Estimates, from a fitted model

# ML-estimated formation enthalpy per atom [eV/atom]; ML-estimated Debye temperature θ_D [K]
ZnRu5N4, 0.06 396
Sm0.92Eu0.08CoO2.982, -2.61 475
Al3Cr2Cl15, -1.66 227
Sn2SbClO3, -1.44 228
AgCBrO, -0.49 133
Co3O2, -0.91 407
Ag3PS3, -0.23 153
BaO6, -0.81 221
LiNSr (F-43m, cubic), -0.58 375
CsPbI0.8Br2.2, -1.32 115
HfAl2.23Zn0.77, -0.43 414
GeNi2S4, -0.50 354
AsF3 (Ama2, orthorhombic), -2.18 183
Ga0.2Al0.8In7O12, -2.06 440
Sr2MoO5, -2.81 367
EuAg0.874Na0.076TeF, -2.13 188